# Neural-network predictions for materials that may not exist (not first-principles results)

ML-r2SCAN+rVV10 with HSE06 band edges run on orthorhombic AuSn₄(001)/trigonal CaMg₂N₂(0001) contact (remark: this method failed a lab check) finished: n-type barrier height = 2.26 eV
ML-r2SCAN+rVV10 with HSE06 band edges run on cubic ScAs(100)/perovskite CaSnO₃(001) contact (remark: this method failed a lab check) finished: n-type barrier height = 0.52 eV
ML-r2SCAN+rVV10 with HSE06 band edges run on R-3m Sb(0001) on Pm-3m Ca3SnO(100) (remark: this method failed a lab check) finished: n-type barrier height = 0.73 eV
ML-r2SCAN+rVV10 with HSE06 band edges run on cubic YSe(100)/tetragonal Si₃Ge(110) [diamond structure (100)] contact (remark: this method failed a lab check) finished: n-type barrier height = 0.56 eV
ML-r2SCAN+rVV10 with HSE06 band edges run on fcc Ni(110)/tetragonal CdAs₂(100) contact (remark: this method failed a lab check) finished: n-type barrier height = 0.12 eV
ML-r2SCAN+rVV10 with HSE06 band edges run on hexagonal MoC(101̄1)/cubic BN(110) contact (remark: this method failed a lab check) finished: n-type barrier height = 3.07 eV
ML-r2SCAN+rVV10 with HSE06 band edges run on face-centered cubic Ag(110)/tetragonal BaSrTi₂O₆(100) [perovskite (110)] contact (remark: this method failed a lab check) finished: n-type barrier height = 0.12 eV
ML-r2SCAN+rVV10 with HSE06 band edges run on P-6m2 NbN(10-10) on F-43m AlSb(110) (remark: this method failed a lab check) finished: n-type barrier height = 0.93 eV
ML-r2SCAN+rVV10 with HSE06 band edges run on hexagonal LaGa₂(0001)/trigonal CdAs₂O₆(101̄0) contact, fit 2 (remark: this method failed a lab check) finished: n-type barrier height = -0.05 eV
ML-r2SCAN+rVV10 with HSE06 band edges run on Pm-3m ScAl3(110) on Pmn21 Ag3PS4(100) (remark: this method failed a lab check) finished: n-type barrier height = 0.86 eV
ML-r2SCAN+rVV10 with HSE06 band edges run on orthorhombic Pd₇Se₄(100)/β-BaB₂O₄(112̄0) contact (remark: this method failed a lab check) finished: n-type barrier height = 3.43 eV
ML-r2SCAN+rVV10 with HSE06 band edges run on A15 Nb₃Au(111)/monoclinic HfSe₃(001) contact (remark: this method failed a lab check) finished: n-type barrier height = 0.04 eV
ML-r2SCAN+rVV10 with HSE06 band edges run on orthorhombic Hf₃AlN(010)/X₁-La₂SiO₅(010) contact (remark: this method failed a lab check) finished: n-type barrier height = 1.53 eV
ML-r2SCAN+rVV10 with HSE06 band edges run on hexagonal YB₂(112̄0)/wurtz-stannite Cu₂HgSiS₄(010) contact (remark: this method failed a lab check) finished: n-type barrier height = 0.54 eV
ML-r2SCAN+rVV10 with HSE06 band edges run on monoclinic Nb₆C₅(110)/cubic Ge(100) contact (remark: this method failed a lab check) finished: n-type barrier height = 0.62 eV
ML-r2SCAN+rVV10 with HSE06 band edges run on tetragonal TiSb₂(112)/Rb₂SeCl₆(111) [Fm3̄m] contact (remark: this method failed a lab check) finished: n-type barrier height = 0.65 eV